Estimates, from a fitted model

For each compound: ML-estimated lattice parameter a [Å]; ML-estimated coefficient of thermal conductivity [W/(m K)]
Mn3PdO (Pm-3m): 4.034, 10
KP3S2O12 (P63): 7.32, 2.4
V2Ge0.13As0.87C (P6_3/mmc): 3.127, 20
Se3Pt3Sb4 (I-43d): 7.68, 2.6
NdCoVO (P4/nmm): 4.024, 4.9
Mn5Pt (F-43m): 5.343, 12
Ga7Ge3N3 (P63mc): 3.695, 21
LaMn0.6Sb1.94Bi0.06 (P4/nmm): 6.64, 4.9
LiGaRu4O8 (F-43m): 8.32, 5.2
Rb2Mg5Sn3 (I4/mmm): 4.928, 2.1
LiSi4Rh (I4/mcm): 6.73, 18
KCl0.27Br0.73 (Fm-3m): 6.74, 2.9
Sn0.62Ge0.38Bi2S4 (R-3m): 4.581, 0.71
Ba2Mn2Se2S0.06F2O0.94 (I4/mmm): 4.303, 1.5
Cs2RbCrF6 (R-3m): 7.84, 0.9
Mn0.2Lu0.8AuSn (F-43m): 7.67, 7.1
Ni18Sc3AsS16 (I4/mmm): 9.33, 5.6
AlMo2O6 (P4_2/mnm): 4.545, 7.8
TiSnRh (F-43m): 6.105, 6.6
Al0.9492Ni0.8377Co0.0349Sc0.1782 (Pm-3m): 4.398, 42
CdPd2Sc (Fm-3m): 6.40, 34
Nb2In0.12Sn0.88C (P6_3/mmc): 3.250, 20
SmIn2Ga5 (I4/mmm): 5.709, 20
Sc1.94Co0.06Te3 (R-3m): 6.92, 1.7
CuF3 (P321): 4.682, 4.6
TlTmSe1.4S0.6 (R-3m): 4.120, 1.0
LaAgCo2 (P4/nmm): 4.672, 11
MgPt0.4Rh2.6B2 (P6/mmm): 7.09, 28
NPd3 (Pm-3m): 4.453, 18
K2TeC2 (I4/mmm): 5.801, 2.5
Ca0.41Sr0.59Pd3P (I4_1md): 8.92, 15
Hf5Ga2.5Sn0.5 (P6_3/mcm): 8.33, 6.4